Predictions of a model fitted to DFT

When PtPO5H in P-1 is calculated with ML-DFT-r2SCAN, the electronic part of the relative permittivity (ε_el) is 4.61.
We ran ML-DFT-HSE06 on GdBiV5O18P in P1 and found that its electronic part of the relative permittivity (ε_el) is 3.77.
When In3AlS4 (indium aluminum sulfide) in P2_1/m is calculated with ML-DFT-r2SCAN, the electronic part of the relative permittivity at the r²SCAN level is 7.30.
When InZn2TaO6 (indium zinc tantalum oxide) in Pc is calculated with ML-DFT-r2SCAN, the electronic part of the relative permittivity (ε_el) is 4.60.
When Sr2CaPbSe4 in P4/mmm is calculated with ML-r2SCAN and r2SCAN+rVV10, the electronic part of the relative permittivity (ε_el) is 6.92.
When V2SrSiO8 in P-3 is calculated with ML-DFT-r2SCAN, the electronic part of the relative permittivity (ε_el) is 3.58.
We ran ML-DFT-r2SCAN on Fe2ScSmLi2H12 in I-42d and found that its electronic part of the relative permittivity at the r²SCAN level is 5.63.
We ran ML-DFT-HSE06 on NH4GeBO4 in Pna2_1 and found that its electronic part of the relative permittivity (ε_el) is 2.63.
When ZnBe4Se5 (zinc beryllium selenide) in C2 is calculated with ML-DFT-r2SCAN, the electronic part of the relative permittivity at the r²SCAN level is 5.77.
When Yb2C3N6 in R-3c is calculated with ML-DFT-HSE06, the electronic part of the relative permittivity (ε_el) is 3.69.
When KRbTeO3 in Fdd2 is calculated with ML-DFT-r2SCAN, the electronic part of the relative permittivity (ε_el) is 2.72.
When MgFeSi2O6 in C2/c is calculated with ML-DFT-HSE06, the electronic part of the relative permittivity (ε_el) is 2.91.
When K2NiO2 (potassium nickel oxide) in Immm is calculated with ML-DFT-HSE06, the electronic part of the relative permittivity (ε_el) is 3.17.
We ran ML-DFT-r2SCAN on Ba6YAl(BO3)6 in R-3 and found that its electronic part of the relative permittivity (ε_el) is 3.20.
When Rb3Sr2PaO6 (rubidium strontium protactinium oxide) in C2/m is calculated with ML-DFT-HSE06, the electronic part of the relative permittivity (ε_el) is 3.15.
When Ga2MoO6 in C2 is calculated with ML-r2SCANh, the electronic part of the relative permittivity (ε_el) is 3.19.